Surrogate-model predictions (not calculations).

When NaCoTeS4 (space group Imma) is calculated with ML-r²SCAN (remark: without LO-TO splitting), the highest Γ-point phonon frequency is 358 cm-1.